Estimated by a model fitted to DFT

formula; symmetry; case; functional; result
beta-Si3N4; P63/m; P on Si's site next to interstitial Li; ML-predicted HSE06; complex binding energy for total charge -4 1.05 eV
bixbyite In2O3; Ia-3; complex of the Sb_In substitutional defect and Nb occupying one In site at nearest-neighbour separation; ML-estimated HSE06; E_B (neutral) -0.76 eV
polar orthorhombic HfO2; -; interstitial Li paired with substitutional Zr on the Hf site at nearest-neighbour distance; surrogate HSE06; binding energy (positive if they attract) (Fermi level at the host's own trapped hole's level) 0.02 eV
germanium; -; complex of Zn in place of one Ge atom and a V_Ge vacancy; ML-HSE06; pair binding energy (Zn_Ge(-2) + v_Ge(-1) → Zn_Ge–v_Ge(-3)) 0.52 eV
rhombohedral LaAlO3; R-3c; C on the O site beside Be replacing an Al atom; ML-HSE06; reaction energy gain for Be_Al(-1) + C_O(-1) → Be_Al–C_O(-2) -0.16 eV
α-Al2O3; -; S on O's site next to Sr on Al's site; ML-HSE06; binding energy for E_F pinned at mid-gap 0.28 eV
rutile TiO2; P42/mnm; substitutional Si on the Ti sublattice beside Al on the Ti site; ML-estimated HSE06; energy gain upon Al_Ti(0) + Si_Ti(+1) → Al_Ti–Si_Ti(+1) 0.37 eV
4H-SiC; -; first-neighbour pair formed by P substituting for Si and the Se_Si substitutional defect; ML-HSE06; pair binding energy at total charge -1 0.5 eV
diamond (C); -; Ni_i interstitial beside an extra, interstitial H atom; ML-HSE06; binding energy (positive if they attract) (Fermi level at the conduction band's bottom) 0.64 eV
zinc-blende ZnSe; -; Cl substituting for Se immediately neighbouring Ca occupying one Zn site; surrogate HSE06; binding energy of the neutral pair 0.3 eV
wurtzite AlN; -; Sn_Al-Co_i complex; surrogate HSE06; binding energy with pair and constituents neutral 1.58 eV
zinc-blende InP; F-43m; substitutional strontium on the indium sublattice paired with a chromium interstitial; ML-predicted HSE06; binding energy with pair and constituents neutral 1.67 eV
Hf0.5Zr0.5O2 in hafnia's polar orthorhombic form, with Hf and Zr in alternate (001) planes; -; one Sc atom in place of a host Hf atom with a single S atom replacing O as its nearest neighbour; ML-predicted HSE06; binding energy (positive if they attract) (S_O(+4) + Sc_Hf(-1) → S_O–Sc_Hf(+3)) 1.39 eV
InGaZnO4; P2/m; Li on Zn's site next to Sn on Zn's site, an ordered alloy; ML-HSE06; charge-conserving binding energy for Li_Zn(-1) + Sn_Zn(+2) → Li_Zn–Sn_Zn(+1) 0.85 eV
bulk 2H-MoS2; -; nearest-neighbour configuration of one Sn atom in place of a host Mo atom and I occupying one S site; ML-predicted HSE06; stabilization energy of the pair in I_S(+1) + Sn_Mo(-1) → I_S–Sn_Mo(0) 0.54 eV
diamond cubic Si; -; interstitial Li next to interstitial Mn; ML-estimated HSE06; binding energy for all-neutral constituents 0.49 eV
baddeleyite (ZrO2); -; Sr_Zr-Cl_i pair; ML-estimated HSE06; binding energy (positive if they attract) (Fermi level at the host's own trapped hole's level) 0.6 eV
wurtzite GaN; -; Cd on the Ga sublattice adjacent to Hf at a site normally held by Ga; ML-HSE06; neutral complex dissociation energy 3.29 eV
zinc-blende BAs; -; nearest-neighbor pair of Sn substituting for B and a Ga atom occupying a B site; estimated HSE06; Fermi-level-dependent binding energy at mid-gap -0.13 eV
wurtzite BeO; -; single F interstitial and C on the O sublattice on neighbouring sites; estimated HSE06; pair binding energy for a Fermi level at the conduction band's bottom -1.19 eV
ZnTe; F-43m; 1NN complex of Ge substituting for Zn with substitutional Se on the Te site; ML-predicted HSE06; binding energy (positive if they attract) (between neutral defects) 0.35 eV
fluorite CaF2; -; Mn_Ca substitutional defect with substitutional C on the F site as its nearest neighbour; estimated HSE06; energy lowering upon pairing, C_F(+5) + Mn_Ca(0) → C_F–Mn_Ca(+5) 1.42 eV
zircon, ZrSiO4; -; first-neighbour pair formed by an interstitial Li atom and an interstitial Fe atom; ML-predicted HSE06; neutral binding energy 0.71 eV
β-Ga2O3; C2/m; Zn_Ga-Ni_i pair; ML-predicted HSE06; binding energy (positive if they attract) (between neutral defects) 3.13 eV